{"compound": "I4/mcm CoSn2(100) on P63mc AlN(0001)A", "method": "ML-r2SCAN+rVV10 with HSE06 band edges", "remark": "this method failed a lab check", "n-type Schottky barrier [eV]": 2.45}
{"compound": "P-3m1 PtSe2(0001) on P63/mmc MoSe2(0001)", "method": "ML-r2SCAN+rVV10 with HSE06 band edges", "remark": "this method failed a lab check", "n-type Schottky barrier [eV]": 0.85}
{"compound": "Fm-3m Ac(100) on P63/mmc WSe2(0001)", "method": "ML-r2SCAN+rVV10 with HSE06 band edges", "remark": "this method failed a lab check", "n-type Schottky barrier [eV]": 0.47}
{"compound": "Cmcm ZrSi(001) on P21/c BaO2H2(001)", "method": "ML-r2SCAN+rVV10 with HSE06 band edges", "remark": "this method failed a lab check", "n-type Schottky barrier [eV]": 1.86}
{"compound": "Fm-3m HfN(100) on R3m GeTe(11-20)", "method": "ML-r2SCAN+rVV10 with HSE06 band edges", "remark": "this method failed a lab check", "n-type Schottky barrier [eV]": 0.48}
{"compound": "P63/mmc Sr(10-10) on Ima2 Sr2In2O5(100)", "method": "ML-r2SCAN+rVV10 with HSE06 band edges", "remark": "this method failed a lab check", "n-type Schottky barrier [eV]": -0.07}
{"compound": "Pm-3m YZn(110) on I4/mmm Ba2SnO4(001)", "method": "ML-r2SCAN+rVV10 with HSE06 band edges", "remark": "this method failed a lab check", "n-type Schottky barrier [eV]": 0.26}
{"compound": "Fm-3m TiN(100) on Pm-3m BaZrO3(100), fit 2", "method": "ML-r2SCAN+rVV10 with HSE06 band edges", "remark": "this method failed a lab check", "n-type Schottky barrier [eV]": 0.47}
{"compound": "Pm-3m HoTl(110) on I-42d AgInTe2(110)", "method": "ML-r2SCAN+rVV10 with HSE06 band edges", "remark": "this method failed a lab check; 4f levels left out", "n-type Schottky barrier [eV]": -0.09}
{"compound": "Fd-3m MgCu2(110) on F-43m InP(110)", "method": "ML-r2SCAN+rVV10 with HSE06 band edges", "remark": "this method failed a lab check", "n-type Schottky barrier [eV]": 0.37}
{"compound": "P63/mmc Ti3SiC2(0001) on Fm-3m RbCl(100)", "method": "ML-r2SCAN+rVV10 with HSE06 band edges", "remark": "this method failed a lab check", "n-type Schottky barrier [eV]": 0.48}
{"compound": "Pm-3m HoRh(110) on F-43m CdS(110)", "method": "ML-r2SCAN+rVV10 with HSE06 band edges", "remark": "this method failed a lab check; 4f levels left out", "n-type Schottky barrier [eV]": -0.15}
{"compound": "P63/mmc Ti(0001) on Fm-3m NaCl(100)", "method": "ML-r2SCAN+rVV10 with HSE06 band edges", "remark": "this method failed a lab check", "n-type Schottky barrier [eV]": 0.93}
{"compound": "P63/mmc Ti3AlC2(0001) on P63mc CdSe(0001)A", "method": "ML-r2SCAN+rVV10 with HSE06 band edges", "remark": "this method failed a lab check", "n-type Schottky barrier [eV]": -0.19}
{"compound": "Fm-3m Co2FeGa(110) on C2/c GdNbO4(010)", "method": "ML-r2SCAN+rVV10 with HSE06 band edges", "remark": "this method failed a lab check; 4f levels left out", "n-type Schottky barrier [eV]": 0.92}
{"compound": "P4/nmm HfSiS(001) on P-4m2 Ga2AsP(100) [zincblende (110)]", "method": "ML-r2SCAN+rVV10 with HSE06 band edges", "remark": "this method failed a lab check", "n-type Schottky barrier [eV]": 1.21}